Estimated by a model fitted to DFT

| compound | functional | remark | work of separation [J/m²] |
|---|---|---|---|
| P6/mmm TaB2(10-11) on Fm-3m GdSb(100) | estimated r2SCAN+rVV10 | - | 1.88 |
| P6222 NbSi2(0001) on Cmcm HfGe2(021) | estimated r2SCAN+rVV10 | - | 2.29 |
| Im3̄m radium(100) on a F4̄3m TaRuSb(110) substrate | estimated r2SCAN+rVV10 | this method failed a lab check: work of separation | 1.33 |
| Fm-3m Al(110) on P-421c Pd4Se(100) | estimated r2SCAN+rVV10 | - | 4.47 |
| Pbam Pb3O4(110) on Fm-3m Li2S(110) | estimated r2SCAN+rVV10 | - | 0.53 |
| Pm3̄m YbIn(110) on a Pm3̄m praseodymium hexaboride (111) substrate | estimated r2SCAN+rVV10 | - | 1.8 |
| Pmmn Ag₃Sn(001) on an I4/mcm Mo₅Ge₃(110) substrate | estimated r2SCAN+rVV10 | - | 2.45 |
| P6₃/mmc titanium(0001) on a P3₁21 gallium phosphate (0001) substrate | estimated r2SCAN+rVV10 | this method failed a lab check: work of separation | 3.3 |
| Cmcm FeAl₆(100) on a P2₁3 cobalt monosilicide (100) substrate | estimated r2SCAN+rVV10 | - | 2.69 |
| Fm3̄m gold(111) on a Pm3̄m Ti₃AlN(100) substrate | estimated r2SCAN+rVV10 | - | 3.04 |
| Pnma neodymium scandate (101) on a Fd3̄m zinc chromite (100) substrate | estimated r2SCAN+rVV10 | - | 2.69 |
| I4/mmm TaNi₂(001) on a R3̄m Ba₃Nb₂O₈(0001) substrate | estimated r2SCAN+rVV10 | this method failed a lab check: work of separation | 0.49 |
| R3m nickel(II) sulfide (022̄1) on a Fm3̄m lead(100) substrate | estimated r2SCAN+rVV10 | - | 1.06 |
| Fd3̄m magnesium orthogermanate (111) on a Pnnm iron diarsenide (001) substrate | estimated r2SCAN+rVV10 | - | 1.86 |
| Fd3̄m TiW(100) [bcc (100)] on a F4̄3m gallium antimonide (100) substrate | estimated r2SCAN+rVV10 | this method failed a lab check: work of separation | 2.91 |
| Pnma trinickel boride (001) on a Fddd indium oxyfluoride (100) substrate | estimated r2SCAN+rVV10 | this method failed a lab check: work of separation | 2.25 |
| P6̄m2 molybdenum phosphide (101̄1) on a P4/mbm Mo₃B₂(110) substrate | estimated r2SCAN+rVV10 | - | 5.28 |
| Fddd indium oxyfluoride (100) on an I4/mcm thallium indium diselenide (110) substrate | estimated r2SCAN+rVV10 | - | 1.52 |
| Pnma lanthanum gallate (100) on a Fm3̄m potassium chloride (110) substrate | estimated r2SCAN+rVV10 | - | 0.52 |
| Fd3̄m PrPt₂(100) on a Pnma calcium zirconate (100) substrate | estimated r2SCAN+rVV10 | this method failed a lab check: work of separation | 1.92 |
| P6/mmm tantalum diboride (0001) on a F4̄3m zinc telluride (110) substrate | estimated r2SCAN+rVV10 | this method failed a lab check: work of separation | 2.1 |
| P-3m1 BaMg2Bi2(0001) on F-43m BeS(110) | estimated r2SCAN+rVV10 | - | 0.35 |
| P4/mcc tantalum tetratelluride (110) on an I4/mmm TaNi₂(001) substrate | estimated r2SCAN+rVV10 | - | 2.12 |
| P4₂/mnm chromium dioxide (101) on a R3̄ magnesium titanate (0001) substrate | estimated r2SCAN+rVV10 | this method failed a lab check: work of separation | 1.16 |